# ML estimates for materials that may not exist (not simulated directly)

Compound & Method & Remark & Static dielectric constant \\
\hline
amorphous In₃₉Si₄Te₅₇ (at.%) & ML-r²SCAN & a learned potential made the glass & 19.6 \\
amorphous Nb45Ga29Ti26 oxide & ML-r²SCAN & a learned potential made the glass & 19.9 \\
amorphous Al72Co14Ta14 oxide & ML-r²SCAN & a learned potential made the glass & 10.7 \\
amorphous Co73Nb27 oxide & ML-r²SCAN & a learned potential made the glass & 16.9 \\
amorphous Y₅₂Ir₄₈ (at.%, mass density 2.215 g cm⁻³) & ML-r²SCAN & a learned potential made the glass & 17.1 \\
amorphous (SiO₂)₀.₄₀₄(MgO)₀.₃₄₂(SnO₂)₀.₂₁₈(Ga₂O₃)₀.₀₃₆ & ML-r²SCAN & a learned potential made the glass & 8.5 \\
amorphous In₃₁P₃₇Te₃₂ (at.%) & ML-r²SCAN & a learned potential made the glass & 22.0 \\
amorphous Si₀.₇₂Ba₀.₂₈O₀.₅₁₄N₀.₈₀₄ & ML-r²SCAN & a learned potential made the glass & 10.5 \\
amorphous Sn₁₃Ge₁₁Se₇₆ (at.%) & ML-r²SCAN & a learned potential made the glass & 10.3 \\
amorphous Ge₄Sb₅₁Te₁₈Se₂₇ (at.%) & ML-r²SCAN & a learned potential made the glass & 38.8 \\
amorphous Ba57Si29Nb14 oxide & ML-r²SCAN & a learned potential made the glass & 13.0 \\
amorphous Hf₀.₅₄Zr₀.₃₃Si₀.₁₃O₀.₈₅₈N₀.₇₆₁ & ML-r²SCAN & a learned potential made the glass & 23.7 \\